All results below come from a machine-learned surrogate that estimates what the named method would give; none is a calculation or measurement. Some random noise has been added.

Within the ML-estimated r2SCAN approximation, the segregation energy (negative when the best interface site is more stable than a site inside the semiconductor) for one Al atom in place of a host Si atom sitting between the Zr5Ge3 film and the Si(110) surface (remark: an idealized interface) takes the value -1.6 eV.
The ML-estimated r2SCAN value of the best-site segregation energy for N at a site normally held by Ge at the interface between Tl (hcp) and Ge(110) (remark: an idealized interface) is about -1.20 eV.
The ML-estimated r2SCAN number for the interfacial segregation energy of one O atom in an interstitial position where PdGa meets Si(001) (remark: an idealized interface) is -0.4 eV.
Next is the WGe2 (MoSi2 type)/Si(110) heterointerface hosting As on the Si sublattice (remark: an idealized interface), where ML-estimated r2SCAN puts the best-site segregation energy at -0.5 eV.
This section concerns In at a site normally held by Si at the junction of Ni3Ge and Si(001) (remark: an idealized interface), whose segregation energy (final minus initial energy as the dopant leaves the semiconductor interior for the best interface site) in ML-estimated r2SCAN is -1.5 eV.
Using ML-estimated r2SCAN, we find that the dopant segregation energy (positive if the dopant prefers the semiconductor interior to every interface site) for As on a host lattice site at the interface of Ni3Si on Ge(111) (remark: an idealized interface) is about -1.08 eV.
For reference, the ML-estimated r2SCAN segregation energy for interstitial Cu at the Si(001) face beneath a layer of amorphous Sc0.6La0.4O1.5 (remark: an idealized interface; a learned potential made the glass) is -0.3 eV.
As for interstitial S in the interfacial region of V3Rh/Ge(111) (remark: an idealized interface), the minimum segregation energy (interface minus semiconductor interior, at the most favourable site) with ML-estimated r2SCAN comes out at -2.2 eV.
System: an interface between Ir (fcc) and Si(001) containing an extra W atom between lattice sites (remark: an idealized interface); functional: ML-estimated r2SCAN; segregation energy (dopant energy at the best interface site minus that inside the semiconductor): about -2.5 eV.
For In at a site normally held by Ge in the interfacial region of Ca5Si3/Ge(111) (remark: an idealized interface), the ML-estimated r2SCAN interface segregation energy (referenced to the dopant inside the semiconductor, negative if the best interface site attracts it) is about -0.5 eV.
Within the ML-estimated r2SCAN approximation, the solute segregation energy (energy with the dopant at its preferred interface site less that with it in the semiconductor) for WGe2 on Si(110) with an interstitial Ta atom at the interface (remark: an idealized interface) takes the value about -1.2 eV.
With the ML-estimated r2SCAN functional, the segregation energy (negative when the best interface site is more stable than a site inside the semiconductor) for an extra Fe atom between lattice sites at the interface of amorphous Mg0.8Al0.2O1.1 on Si(001) (remark: an idealized interface; a learned potential made the glass) works out to 0.2 eV.
The best-site segregation energy obtained with ML-estimated r2SCAN for N at an interstitial site at the plane of contact between Yb3Si5 (AlB2 type with ordered vacancies) and Ge(001) (remark: an idealized interface) is -3.03 eV.
Within the ML-estimated r2SCAN approximation, the segregation energy (best interface site versus semiconductor bulk, negative values favour pile-up) for a substitutional Bi atom at the boundary between Si(111) and a film of Zr5Si3 (Mn5Si3 type) (remark: an idealized interface) takes the value about -0.5 eV.
